| Formula | Symmetry | Method | Enthalpy of formation [eV atom⁻¹] |
|---|---|---|---|
| SnZn15Se8O32 | P1, #1 | ML-r2SCANh | -1.32 |
| Pt42Ag9Fe5Cr3Ta | P63/mmc, #194 | ML-r2SCAN meta-GGA | -0.22 |
| C15H6BrNO3 | P-1, #2 | ML-r2SCAN+rVV10 | -0.07 |
| SnMnScO6 | P42nm, #102 | ML-r2SCAN+U+rVV10 | -2.25 |